Q: What does ML-r²SCAN give for La2O2(SO4) (C2/c) (remark: without LO-TO splitting)?
A: The top optical phonon is 1172 cm⁻¹.